ML-DFT-HSE06 predicts that the (145̄0) rhombohedral Ba₆CaZrB₆O₁₈ surface (R3̄, #148) (from the bulk band edges) has an ionization potential (IP) of 6.20 eV.

an ML model of a dielectric-dependent hybrid+SOC gives β-Ga₀.₇₅Al₁.₂₅O₃/β-Ga₀.₅Al₁.₅O₃, coherently strained to (010)-oriented β-Ga₂O₃ (remark: this method failed a lab check) a conduction band offset Ec(β-Al₁.₅Ga₀.₅O₃) − Ec(β-Al₁.₂₅Ga₀.₇₅O₃) of 0.18 eV.

ML-DFT-r2SCAN gives the (010) surface of Sr2BiSbO6 (P21/c) (from the bulk band edges) an ionization potential (IP) of 5.45 eV.

ML-r2SCAN+U predicts that monoclinic NiCr₂O₆ (P2₁/c, #14) (remark: without LO-TO splitting) has an ω_max(Γ) of 805 cm⁻¹.

ML-DFT-HSE06 predicts that orthorhombic SnSr₂NaO₄F (Pnma, #62) has an estimated energy gap of 4.47 eV.

ML-r2SCAN+rVV10 with HSE06 band edges gives orthorhombic TiSi(110) on orthorhombic Sr₃As₄(010) (remark: this method failed a lab check) a φBn of 0.44 eV.

an ML model of a dielectric-dependent hybrid+SOC predicts that K0.5Na0.5Ta0.25Nb0.75O3/KTaO3 on SrTiO3(001) (remark: this method failed a lab check) has a conduction band offset Ec(KTaO₃) − Ec(K₀.₅Na₀.₅Ta₀.₂₅Nb₀.₇₅O₃) of 0.43 eV.

ML-DFT-r2SCAN gives Si₀.₅₇Bi₀.₄₃OxNy glass (N/(N+O) = 0.5) (remark: a learned potential made the glass) a static k value of 15.2.

ML-DFT-r2SCAN predicts that paired Mg-on-Sn and Sn-on-Mg antisites in monoclinic Sn₂GaMg₃ (C2/c, #15) (charge: 0) has a site-exchange energy for two neighboring atoms of 0.47 eV.

ML-DFT-HSE06 gives RaGd4Ti4O15 (Cmc21) an estimated energy gap of 4.27 eV.

ML-DFT-r2SCAN gives hexagonal RbScSe₂O₆ (P6₃mc, #186) a shear modulus of 21.5 GPa.

ML-r2SCAN+rVV10 predicts that C30H34P2S2 (P-1) has a compression modulus of 10.4 GPa.

ML-r2SCAN+U predicts that CuCa4O5 (C2) has a compression modulus of 118 GPa.

ML-DFT-r2SCAN gives rhombohedral Sc₂Ba₃ (R3̄c, #167) a formation energy per atom of 0.16 eV atom⁻¹.

ML-DFT-r2SCAN gives paired As-on-Ru and Ru-on-As antisites in tetragonal Ru₂LaAs₂ (I4/mmm, #139) (charge: 0) a site-exchange energy for two neighboring atoms of 3.45 eV.

ML-r2SCAN with HSE06's shift gives Si₀.₆₆Ba₀.₁₈Al₀.₁₆OxNy glass (N/(N+O) = 0.27) (remark: a learned potential made the glass; this method failed a lab check) an estimated E_Tauc of 5.25 eV.

ML-r2SCAN+rVV10 gives dilute-limit Hf incorporation in rhombohedral arsenic (R3̄m, #166) an impurity solution energy relative to its pure element of -0.21 eV.

ML-r2SCAN+rVV10 with HSE06 band edges predicts that cubic NbN(100) on trigonal La₂O₃(0001) (remark: this method failed a lab check) has a φBn of 1.30 eV.

ML-DFT-r2SCAN gives triclinic Au₅Pt₂GaLa₅ (P1, #1) a ħω_p of 2.53 eV.

ML-HSE06+SOC gives GaP/In0.1875Ga0.8125As0.875Sb0.125 on GaAs(001) (remark: this method failed a lab check) a valence band offset Ev(GaP) − Ev(In₀.₁₈₇₅Ga₀.₈₁₂₅As₀.₈₇₅Sb₀.₁₂₅) of -0.58 eV.

ML-DFT-r2SCAN predicts that hexagonal MoNi₂Ge (P6₃/mmc, #194) has a ħω_p of 3.23 eV.

ML-DFT-r2SCAN gives glassy Ni₄₅Ti₅₅ (remark: a learned potential made the glass; the modulus is about 15% above a fully relaxed glass's) a modulus of elasticity in tension of 106 GPa.

ML-r2SCAN with HSE06's shift gives Hf₀.₄₈La₀.₃Si₀.₂₂O₁.₈₅ glass (remark: a learned potential made the glass; this method failed a lab check) an estimated E_Tauc of 5.75 eV.

ML-DFT-r2SCAN predicts that CoCu5Al2 (I4/mmm) has an estimated energy gap of 0.00 eV.

ML-DFT-r2SCAN predicts that trigonal Au₂Zn₂Al₂MgHo₃Ce (P3m1, #156) has a shear modulus of 42.9 GPa.

ML-r2SCAN+rVV10 predicts that Sb(0001) on antifluorite-structured Li₂O(111) (remark: this method failed a lab check) has a reversible work per unit area to separate the interface into two free surfaces of 0.28 J m⁻².

ML-DFT-r2SCAN gives the (110) surface of Sc2RhSb (Fm-3m) a specific surface energy of 0.64 J m⁻².

ML-DFT-HSE06 predicts that the (011) triclinic BaP₈ surface (P1̄, #2) (from the bulk band edges) has an ionization potential (IP) of 4.63 eV.

ML-r2SCAN+U and HSE06 predicts that Li4CoMnO6 (C2) has a high-frequency dielectric constant of 4.96.

ML-DFT-r2SCAN predicts that the (111) surface of SrSnO3 (C2/c) (from the bulk band edges) has an ionization potential (IP) of 6.22 eV.

ML-HSE06+SOC gives InP₀.₉₃₇₅As₀.₀₆₂₅/Ga₀.₆₈₇₅Al₀.₃₁₂₅Sb, coherently strained to (001)-oriented AlSb (remark: this method failed a lab check) a conduction band offset Ec(Al₀.₃₁₂₅Ga₀.₆₈₇₅Sb) − Ec(InAs₀.₀₆₂₅P₀.₉₃₇₅) of 0.73 eV.

ML-r2SCAN+rVV10 predicts that orthorhombic GaZnYSeN₂O₄ (Pmn2₁, #31) has a formation energy per atom of -1.58 eV atom⁻¹.